Estimates, from a fitted model

Columns: ML-estimated band gap [electronvolts]; ML-estimated volume per atom [Å³]; ML-estimated total thermal conductivity [W/mK]; ML-estimated elastic modulus E [gigapascals]
Na₀.₅₉Tl₀.₄₁AsSe₂ 1.68, 26.8, 0.63, 26
K₂Tc₀.₇₅C₀.₂₅I₆ 1.38, 39.4, 0.48, 14
ScNbPb₂Br₀.₉O₅.₁ 3.02, 16.25, 1.2, 90
KPPbO₄ 4.45, 15.51, 1.4, 53
SmBiFe₂O₆ 1.84, 12.18, 2.7, 170
Ba3La2(PO4)4 7.30, 14.10, 2.2, 110
Al₀.₇₇Ga₀.₂₃As 2.19, 22.6, 19, 110
Rb3BaB7SO15 5.81, 13.93, 1.7, 50
CsO₃YZn 4.45, 16.87, 2.0, 100
monoclinic Fe(GeAs)₃ (space group P2₁) 0.47, 18.76, 2.3, 120
Na₃AsS₃Se 2.59, 23.3, 0.9, 23
MnCu2Ge2Se6 1.51, 23.1, 1.3, 52
tetragonal MnInGeS₄ (space group I-4) 2.57, 23.2, 1.9, 45
Na₃Re₃Sn₃As₇P₃ 0.72, 22.1, 2.0, 66
Ba0.15Sr2.85Bi1.06N0.97O0.05 0.88, 28.7, 1.2, 80
cubic Tb₄P₆O₂₁ (space group I2₁3) 7.52, 13.48, 3.3, 110
CdInAsTe 0.68, 30.6, 3.6, 52
KV₂H₅O₈ 3.04, 11.26, 1.5, 40
Ni₂ZnGe₂S₆O 1.98, 19.17, 2.3, 71
In₀.₇Ga₀.₃CuSe₂ 1.15, 23.5, 3.2, 64
Mn0.6Fe0.4C2S2N2 3.47, 18.80, 2.9, 28
Y3Ga0.9In0.1CuTe7 0.79, 29.3, 0.9, 58
DyCrO₀.₀₉S₂.₉₁ 1.15, 18.15, 1.8, 120
Lu₃Nb₃Cd₄O₁₆ 3.62, 12.86, 2.0, 160